Surrogate-model predictions

Formula & Method & Remark & Work of separation [J m-2] \\
\hline
hexagonal TaSi$_2$(10$\bar{1}$0)/cubic CsCl(110) interface & estimated r²SCAN+rVV10 & this method failed a lab check: work of separation & 0.79 \\